Estimates, from a fitted model

ML-estimated melting point [kelvin]
Tb2Te2O: 1800
LaGd: 1300
TmLu: 1800
LaMg3Br9: 860
FePF6: 550
HoS0.9306W0.0594O0.006: 2400
Sr5Ir2 (No. 15): 1100
CaCe2: 920
KIr2: 1500
K5TbZnBr10: 840
Ca3MnGe2: 1500
CSe (No. 194): 330
caesium calcium iodide: 930
FeCu2GeO4: 1200
Rb3PrI6: 880
Mg2Sb: 1200
LaTl9S6: 910
Nb2Cu: 1600
CdSMoO6: 900
La3ZrF13: 1300
TiIn2: 1300
CrBi: 1200
Pb2SBr6: 630
GdAsO3: 1500